Neural-network predictions for possibly hypothetical materials.

[ML-r2SCAN+rVV10] Sb (0001)/WSi2N4 monolayer contact: unrelaxed work of separation W_sep = 0.25 J m⁻²
[ML-r2SCAN+rVV10 with HSE06 band edges] ordered Mg0.5Zn0.5Te (Cm), Te_Mg defect, in the growth that favours it most (remark: further charges may be stable): defect formation energy at mid-gap = 1.63 eV
[ML-r2SCAN] stack with a mixed oxide of thorium (75%) and titanium (25%) between amorphous SiO2 and amorphous HfO2 (remark: a learned potential made the glass; this method failed a lab check; the HfO2 is largely crystalline): Vth change = -0.299 V
[ML-r2SCAN] TaGaAl (Cmcm): estimated E_gap = 0.00 eV